Rough figures, taken from calculations and perturbed at random

{"compound": "3C-SiC", "system": "O on C's site next to interstitial H", "method": "approximate HSE06", "neutral-state association energy [eV]": 1.97}
{"compound": "polar orthorhombic HfO2", "system": "substitutional Zr on the Hf site adjacent to Ta occupying one Hf site", "method": "approximate HSE06", "remark": "some electrons of Ta_Hf–Zr_Hf(-4) may be the host's own; some electrons of Ta_Hf–Zr_Hf(-5) may be the host's own; Ta_Hf–Zr_Hf(-5) may not be converged", "transition level above valence band (-4/-5) [eV]": 6.04}
{"compound": "wurtzite AlN", "system": "Cr on interstitial sites carrying total charge 0", "method": "approximate HSE06", "remark": "At the highest saddle the closed shell isn't the lowest electronic state; If the spin changes on the way, to 4 unpaired electrons, the barrier in r2SCAN could be as low as 1.31 eV; If the spin changes on the way, to 4 unpaired electrons, the barrier in HSE06 could be as low as 1.23 eV; If the spin changes on the way, to 2 unpaired electrons, the barrier in r2SCAN in the smaller cell could be as low as 1.58 eV", "migration barrier (within the (0 0 1) plane) [eV]": 3.13}
{"compound": "monoclinic ZrO2", "space_group": "P21/c", "system": "Ta_Zr substitutional defect and a single Sc atom replacing Zr on neighbouring sites", "method": "approximate HSE06", "transition level above valence band (0/-1) [eV]": 5}
{"compound": "α-Al2O3", "system": "extra, interstitial hydrogen atom", "method": "approximate HSE06", "thermodynamic +1/-1 level above the valence band [eV]": 5.32}